Surrogate-model predictions

| crystal | method | remark | result |
|---|---|---|---|
| Ag(111) on In2O3(01−12) (corundum structure) | surrogate r2SCAN+rVV10 | this method failed a lab check: a work of adhesion's change between two substrates | ideal work of separation (W_sep) 1.3 J/m² |
| Pt2Ge(10-10) grown on ZrSe3(001) | surrogate r2SCAN+rVV10 | this method failed a lab check: work of separation | separation work 0.9 J/m² |
| C2/m Ti8Se3(001) on Cmcm NbB(001) | surrogate r2SCAN+rVV10 | - | separation work 4.1 J/m² |
| MgCu2(110) grown on Mg(0001) | surrogate r2SCAN+rVV10 | - | separation work 2.1 J/m² |
| Pnma GdScO3(001) on Cc Cu2GeSe3(010) | surrogate r2SCAN+rVV10 | - | separation work 1.3 J/m² |
| Pm-3m TmAu(100) on Pm-3m ErMg(100) | surrogate r2SCAN+rVV10 | - | separation work 2.8 J/m² |
| MnAl(001) grown on NaH(100) | surrogate r2SCAN+rVV10 | this method failed a lab check: work of separation | separation work 0.9 J/m² |
| AlP(100) grown on BeS(100) | surrogate r2SCAN+rVV10 | - | separation work 1.5 J/m² |
| ThSiO4(110) grown on Cu3PSe4(110) | surrogate r2SCAN+rVV10 | - | separation work 0.5 J/m² |
| BaSnO3(110) grown on Mg2Sn(110) | surrogate r2SCAN+rVV10 | - | separation work 1.9 J/m² |
| TbAs(100) grown on TiNiSn(110) | surrogate r2SCAN+rVV10 | this method failed a lab check: work of separation | separation work 1.9 J/m² |
| SrPd2(100) grown on LaCu2(10-11) | surrogate r2SCAN+rVV10 | - | separation work 2.3 J/m² |
| P63/mmc Ti(0001) on R-3 CaPtF6(01-12) | surrogate r2SCAN+rVV10 | this method failed a lab check: work of separation | separation work 6.7 J/m² |
| BaSb2O6(11-20) grown on CrN(100) | surrogate r2SCAN+rVV10 | - | separation work 2.2 J/m² |
| Sc5Si3(10-10) grown on PtAl(110) | surrogate r2SCAN+rVV10 | - | separation work 3.2 J/m² |
| Ti2N(111) (anti-rutile type) covered by Ir(111) | surrogate r2SCAN+rVV10 | this method has passed no lab check, and failed one on pairs that react | ideal work of separation (W_sep) 4.5 J/m² |
| NiGe(011) (MnP type) covered by K(110) | surrogate r2SCAN+rVV10 | this method has passed no lab check, and failed one on pairs that react | ideal work of separation (W_sep) 1.2 J/m² |
| Ta3Al2C(100) grown on Os(0001) | surrogate r2SCAN+rVV10 | - | separation work 4.9 J/m² |
| NbAs(001) grown on NbGa3(112) | surrogate r2SCAN+rVV10 | - | separation work 3.9 J/m² |
| Al2TiO5(011) grown on CdGeAs2(110) | surrogate r2SCAN+rVV10 | - | separation work 0.3 J/m² |
| MnGa(001) grown on Ta3Al2C(100) | surrogate r2SCAN+rVV10 | - | separation work 3.9 J/m² |
| Im-3m V(110) on R-3 Pd20Te7(01-12) | surrogate r2SCAN+rVV10 | - | separation work 3.9 J/m² |
| TiGa3(001) grown on Nb3Pt(111) | surrogate r2SCAN+rVV10 | - | separation work 3.6 J/m² |
| Nb3B2(100) grown on TiAl3(112) | surrogate r2SCAN+rVV10 | - | separation work 3.9 J/m² |
| VRh3(110) grown on AlGaN2(100) [wurtzite (11-20)] | surrogate r2SCAN+rVV10 | this method failed a lab check: work of separation | separation work 2.7 J/m² |
| Sc2C(10-10) grown on Ta(100) | surrogate r2SCAN+rVV10 | - | separation work 3.5 J/m² |
| AlSb(100) grown on PtAs2(100) | surrogate r2SCAN+rVV10 | - | separation work 1.5 J/m² |
| ScRh3(110) grown on Pt2Si(112) | surrogate r2SCAN+rVV10 | - | separation work 4.3 J/m² |
| YSi(010) grown on Nb3B2(111) | surrogate r2SCAN+rVV10 | - | separation work 3.1 J/m² |
| Fm-3m Al(110) on Pa-3 CuS2(100) | surrogate r2SCAN+rVV10 | - | separation work 1.6 J/m² |
| CaS(100) grown on t-ZrO2(001) | surrogate r2SCAN+rVV10 | - | separation work 0.6 J/m² |
| W5Si3(101) grown on KLaTe2(0001) | surrogate r2SCAN+rVV10 | this method failed a lab check: work of separation | separation work 0.4 J/m² |